ML-r2SCAN predicts that CaCu2As2 (space group I4/mmm) has an unscreened plasma frequency of 4.11 eV.